# Learned estimates of DFT results for possibly hypothetical materials (not first-principles results)

At the ML-r2SCAN meta-GGA level, Be3 Mo1 Se6 (space group R-3, rhombohedral) shows a net moment of 0.000 μB per atom.